{"formula": "YTmZnO₄", "sg": "R3̄m", "xc": "ML-r²SCANh", "ion-clamped dielectric constant": 3.63}
{"formula": "Magnéli phase Ti₇O₁₃", "xc": "ML-r²SCAN+U and HSE06", "ion-clamped dielectric constant": 6.44}
{"formula": "HgCdOS", "sg": "I212121", "xc": "ML-DFT-r2SCAN", "high-frequency dielectric constant ε∞ (r2SCAN)": 7.51}
{"formula": "calcium metasilicate (CaSiO₃)", "sg": "Pnma", "xc": "ML-DFT-HSE06", "ion-clamped dielectric constant": 3.40}
{"formula": "VNpO4", "sg": "C2/c", "xc": "ML-DFT-HSE06", "ion-clamped dielectric constant": 5.75}
{"formula": "Sr2YOsO6", "sg": "P21/c", "xc": "ML-r²SCAN+U and HSE06", "ion-clamped dielectric constant": 4.50}
{"formula": "SrAcGaZrO₆", "sg": "P4/nmm", "xc": "ML-PBE0", "ion-clamped dielectric constant": 4.10}
{"formula": "BVTeO₆", "sg": "P2₁2₁2", "xc": "ML-DFT-r2SCAN", "high-frequency dielectric constant ε∞ (r2SCAN)": 4.37}